A fitted model's guesses (not simulated directly):

ML-DFT-r2SCAN run on TaHfRhZn2O8 (C2), (100) surface plane finished: surface energy per unit area = 0.95 J/m2